Machine-learning estimates, not calculations

With ML-estimated r2SCAN meta-GGA, we obtain for migration of the tungsten interstitial in ZrO2 [P42/nmc, no. 137] (tetragonal, singly positive) a migration barrier of 2.09 eV. With ML-predicted r2SCAN meta-GGA, we obtain for migration of the copper interstitial in CaF2 [Fm-3m, no. 225] (fluorite-type, net charge 0) a migration barrier of 1.13 eV. With ML-estimated r2SCAN meta-GGA, we obtain for migration of the arsenic interstitial in SiC [P63mc, no. 186] (4H, singly positive) a migration barrier of 2.35 eV. With ML-predicted r2SCAN meta-GGA, we obtain for diffusion of the Se_{O}-Vac_{O} complex in Y2O3 [Ia-3, no. 206] (bixbyite, doubly negative) a migration barrier of 3.21 eV. With ML-estimated r2SCAN meta-GGA, we obtain for migration of the cobalt interstitial in GaSb [F-43m, no. 216] (zinc-blende, net charge 0) a migration barrier of 0.23 eV. With estimated r2SCAN meta-GGA, we obtain for W migration by the interstitial mechanism in GeO2 [P3121] (α-quartz, charge +3) a migration barrier of 1.41 eV. With ML-estimated r2SCAN meta-GGA, we obtain for Mo migration by the interstitial mechanism in GaN [P63mc] (wurtzite, charge +1) a migration barrier of 1.18 eV. Calculations on migration of the boron interstitial in Si3N4 [P63/m, no. 176] (β-phase, triply positive) with surrogate r2SCAN meta-GGA yield a migration barrier of 0.6 eV. Calculations on migration of the titanium interstitial in AlN [P63mc, no. 186] (wurtzite, net charge +4) with surrogate r2SCAN meta-GGA yield a migration barrier of 2.06 eV. Calculations on migration of the arsenic interstitial in Sc2O3 [Ia-3, no. 206] (bixbyite, singly negative) with ML-predicted r2SCAN meta-GGA yield a migration barrier of 1.18 eV. With surrogate r2SCAN meta-GGA, we obtain for migration of the tin interstitial in CdTe [F-43m, no. 216] (zinc-blende, net charge 0) a migration barrier of 0.64 eV. Calculations on Nb migration by the vacancy mechanism in MgO [Fm-3m] (rock-salt, on Mg's site, paired with a vacancy of Mg, charge +1) with ML-predicted HSE06 hybrid DFT yield a migration barrier of 3.65 eV. With ML-predicted r2SCAN meta-GGA, we obtain for migration of the silicon interstitial in HfO2 [P21/c, no. 14] (monoclinic, doubly positive) a migration barrier of 2.59 eV. With ML-predicted r2SCAN meta-GGA, we obtain for diffusion of the W_{Zn}-Vac_{Zn} complex in ZnTe [F-43m, no. 216] (zinc-blende, singly negative) a migration barrier of 1.62 eV. With ML-HSE06 hybrid DFT, we obtain for migration of the tungsten interstitial in Y3Al5O12 [Ia-3d, no. 230] (garnet, net charge 0) a migration barrier of 1.37 eV. With ML-estimated r2SCAN meta-GGA, we obtain for Zn migration by the interstitial mechanism in Al2O3 [R-3c] (corundum, charge 0) a migration barrier of 1.52 eV. Calculations on migration of the cobalt interstitial in HfSiO4 [I41/amd, no. 141] (zircon-type, triply positive) with ML-HSE06 hybrid DFT yield a migration barrier of 1.1 eV. With surrogate r2SCAN meta-GGA, we obtain for migration of the vanadium interstitial in WS2 [P63/mmc, no. 194] (bulk 2H, doubly positive) a migration barrier of 1.4 eV. Calculations on migration of the lanthanum interstitial in SnO [P4/nmm, no. 129] (tetragonal, triply positive) with estimated HSE06 hybrid DFT yield a migration barrier of 1.15 eV. With estimated HSE06 hybrid DFT, we obtain for migration of the germanium interstitial in SiO2 [P3221, no. 154] (α-quartz, net charge +4) a migration barrier of 0.69 eV. Calculations on diffusion of the Cl_{O}-Vac_{O} complex in In2O3 [Ia-3, no. 206] (bixbyite, singly positive) with ML-r2SCAN meta-GGA yield a migration barrier of 2.69 eV. With ML-r2SCAN meta-GGA, we obtain for migration of the antimony interstitial in SnO2 [P42/mnm, no. 136] (rutile, singly positive) a migration barrier of 0.75 eV. Calculations on diffusion of the Nb_{N}-Vac_{N} complex in TiN [Fm-3m, no. 225] (rock-salt) with ML-predicted r2SCAN meta-GGA yield a migration barrier of 3.75 eV. Calculations on diffusion of the As_{Mo}-Vac_{Mo} complex in Mo [Im-3m, no. 229] (bcc) with surrogate r2SCAN meta-GGA yield a migration barrier of 1.56 eV.